Machine-learning estimates

formula & space group & case & functional & result \\
\hline
CuAu3Zn & C2/c, #15 & (001)-oriented surface & an ML model of the study of adsorption in HSE06+D4 (starting from r²SCAN+rVV10's structures) & adsorption energy of CO by HSE06+D4 -0.45 eV \\
Cu10Si6Ge4As15P5 & C2, #5 & (20-1)-oriented surface & ML-RPBE & adsorption energy of OH by RPBE -0.37 eV \\
DyPtIn2 & Cmcm & (112) surface & ML-RPBE & adsorption energy of H by RPBE -0.15 eV \\
CaGa2SnN4 & Pmn21, #31 & (110)-oriented surface & an ML model of the study of adsorption in HSE06 (starting from r²SCAN+rVV10's structures) & adsorption energy of S by HSE06 -0.58 eV \\
VRuBi & P4/nmm, #129 & (001)-oriented surface & an ML model of the study of adsorption in HSE06 (starting from r²SCAN's structures) & adsorption energy of OH by HSE06 1.14 eV \\
CsTa14Hf14C35 & P-3, #147 & (0001)-oriented surface & ML-r2SCAN & adsorption energy of H by r2SCAN -0.40 eV \\
Pr8Mg5Fe9Co2 & I-42m, #121 & (103)-oriented surface & ML-RPBE & adsorption energy of O by RPBE -2.44 eV \\
ZrV2Al4 & I4/mmm, #139 & (001)-oriented surface & ML-RPBE & adsorption energy of N by RPBE -1.72 eV \\
ScNb2C2 & R-3m, #166 & (0001)-oriented surface & an ML model of the study of adsorption in HSE06+D4 (starting from r²SCAN's structures) & adsorption energy of O by HSE06+D4 -3.02 eV \\
Mg2Pd2Au & C2/m, #12 & (10-1)-oriented surface & ML-r2SCAN & adsorption energy of O by r2SCAN 0.13 eV \\
LuRhAg & Cmcm, #63 & (001)-oriented surface & ML-RPBE & adsorption energy of H2O by RPBE -0.28 eV \\
FeNiAl2 & R-3m, #166 & (10-14)-oriented surface & ML-RPBE & adsorption energy of N by RPBE -0.55 eV \\